- monoclinic CsO2 (space group C2/m), at 300 kelvin: ML-DFT-r2SCAN lattice thermal conductivity without isotope scattering 1.1 W/m-K
- Ti3GeN (space group Cmcm): ML-DFT-r2SCAN predicted E_g 0.0 eV
- orthorhombic KF2 (space group Cmce): ML-r2SCAN+rVV10 electron effective mass 10 mₑ
- SnO2-Nb2O5 glass (molar ratio 83:17): ML-r2SCAN+rVV10 (remark: a learned potential made the glass) ΔE_f -2.1 eV per atom
- 2L-ZnAl2S4: ML-r2SCAN+rVV10 (remark: this method failed a lab check) work of adhesion 0.45 J m⁻²
- trigonal CaAg6Sn2(01-12) slab (space group P-3m1): ML-r2SCAN+rVV10 surface energy 0.9 J m⁻²
- tetragonal NaTcO4 (space group I4_1/a): ML-DFT-HSE06 high-frequency dielectric constant ε_∞ 3.0
- monoclinic Ca3CePt4 (space group Pm): ML-DFT-r2SCAN ΔE_f -1.1 eV per atom
- ThOS (001) on a PtAs2 (100) substrate: ML-r2SCAN+rVV10 (remark: this method failed a lab check) interfacial work of separation 0.8 J m⁻²
- VP4/β-Ga2O3 (-201) metal-semiconductor junction: ML-DFT-r2SCAN specific interface energy γ_i 1.0 J m⁻²
- monoclinic NaAlTeO5 (space group C2/c): ML-r2SCANh static k value 9
- In0.75Ga0.25P/SnP0.5625Sb0.4375 on GaSb(001): ML-HSE06 with spin–orbit coupling (remark: this method failed a lab check) valence band offset E_v(first layer) − E_v(second layer) -0.4 eV
- B40Te27As20S13 glass: ML-r2SCAN+rVV10 (remark: a learned potential made the glass) gravimetric density 4.3 g cm⁻³
- BaAg2SnSe4 (space group Ama2): ML-r2SCAN+rVV10 effective hole mass 0.7 mₑ
- triclinic K5Tl(NiO3)Se3 (space group P-1): ML-DFT-r2SCAN effective hole mass 8 mₑ
- Te59Se28Ge7P6 glass: ML-r2SCAN+rVV10 (remark: a learned potential made the glass) gravimetric density 5.1 g cm⁻³
- Sb(0001) on Ti-ended Ti5Si3(10−11) (Mn5Si3 structure): ML-r2SCAN+rVV10 (remark: this method failed a lab check) interfacial work of separation 2.0 J m⁻²
- orthorhombic Gd4TiNi4As2O17 (space group Pma2): ML-r2SCAN+U+rVV10 static k value 15
- GeO2-ZnO glass (molar ratio 77:23): ML-DFT-r2SCAN (remark: a learned potential made the glass) zero-frequency dielectric constant 8
- GaSb/GaSb interface, pseudomorphic on GaSb(001): ML-HSE06 with spin–orbit coupling (remark: this method failed a lab check) valence band offset E_v(first layer) − E_v(second layer) 0.0 eV
- monoclinic Ti5O8 (space group C2): ML-DFT-HSE06 predicted E_g 1.2 eV
- orthorhombic Ag3PS4 (space group Pmn2_1), As dopant on a S site (As_S), at the chemical potential limit most favorable to the defect: ML-r2SCAN with HSE06 band edges (remark: further charges may be stable) defect formation energy E^f for a mid-gap Fermi level 1.2 eV
- 2L-SiAs2: ML-r2SCAN+rVV10 (remark: this method failed a lab check) work of adhesion 0.29 J m⁻²
- rhombohedral Sc8P3Te4Se (space group R-3m): ML-DFT-r2SCAN shear modulus G 54 GPa
- orthorhombic BaScThAsTe3(100) slab (space group Pnma): an ML model of the study of adsorption in HSE06 (starting from r2SCAN's structures) CO adsorption energy (HSE06) -0.5 eV
- non-crystalline Fe84B11Ni5: ML-DFT-r2SCAN (remark: a learned potential made the glass) ΔE_f 0.1 eV per atom
- Mg2Au6Sb (space group P-3m1), (0001) surface: ML-DFT-r2SCAN workfunction 4.6 eV
- MnRu2 (space group I41/amd), (100) surface: ML-DFT-r2SCAN workfunction 4.4 eV
- triclinic C9H18I4N3O2S3 (space group P-1): ML-r2SCAN+rVV10 electron effective mass 4 mₑ
- amorphous Sb42W12Se46: ML-r2SCAN+rVV10 (remark: a learned potential made the glass) modulus of elasticity 26 GPa
- monoclinic RbK2LuF6 (space group P2_1/c): ML-DFT-r2SCAN electron effective mass 0.6 mₑ
- rhombohedral Sr3Ca2Zn12Ni10 (space group R-3m): ML-DFT-r2SCAN incompressibility 83 GPa